A fitted model's guesses for real and hypothetical materials (not calculations):

With ML-r2SCAN, we obtain for triclinic InV6Se8 (P-1) an electronic permittivity by r2SCAN of 14.6.
With ML-HSE06, we obtain for tetragonal BeHfN2 (I-42d) an electronic permittivity of 5.76.